Compound	Symmetry	System	Method	Remark	(-/0) defect level above the top of the valence band [eV]
PdP2 (palladium diphosphide)	No. 15	Si atom occupying a P lattice site (Si_P)	ML-r2SCAN with HSE06 band edges	further charges may be stable	0.00
CaGeO3 (calcium metagermanate)	No. 2	native O interstitial (O_i)	ML-DD-RSH-CAM	further charges may be stable	4.58
Mn3Cu6As4S12	No. 146	Cu on the Mn site (Cu_Mn)	ML-r2SCAN with HSE06 band edges	further charges may be stable	0.25
CsRhH4	C2/c	O on Cs's site	ML-r2SCAN with HSE06 band edges	further charges may be stable	1.09
gallium iridium selenide (GaIrSe3)	No. 62	Li atom occupying a Ga lattice site (Li_Ga)	ML-r2SCAN+rVV10 with HSE06 band edges	further charges may be stable	0.43
MgTa2Ir3Sb3	Cc	Si on Sb's site	ML-DD-RSH-CAM	further charges may be stable	0.05
Zn2Sn2As3P	C2	P vacancy	ML-DD-RSH-CAM	further charges may be stable	0.66
Al7O2F17	No. 15	F vacancy defect (Vac_F)	ML-r2SCAN+rVV10 with HSE06 band edges	further charges may be stable	6.71
RbInMo2O8 (rubidium indium molybdate)	No. 164	native O interstitial (O_i)	ML-HSE06	further charges may be stable	3.62
MgCu2SiTe4	No. 82	Te vacancy defect (Vac_Te)	ML-HSE06	further charges may be stable	1.17
Y2Zn2TaN5	Pm	Y on N's site	ML-r2SCAN with HSE06 band edges	further charges may be stable	1.79
Al9Sr12B3As20	No. 167	C atom occupying an As lattice site (C_As)	ML-r2SCAN+rVV10 with HSE06 band edges	further charges may be stable	0.20
yttrium silver oxide (YAgO2)	No. 19	Ag vacancy defect (Vac_Ag)	ML-HSE06	further charges may be stable	0.34
LiCs2AsS4	No. 70	Cs on the Li site (Cs_Li)	ML-HSE06	further charges may be stable	3.15
LaSi2P6	No. 36	Te atom occupying a P lattice site (Te_P)	ML-r2SCAN with HSE06 band edges	further charges may be stable	1.29
strontium phosphide (Sr3P4)	No. 43	Si atom occupying a P lattice site (Si_P)	ML-DD-RSH-CAM	further charges may be stable	0.91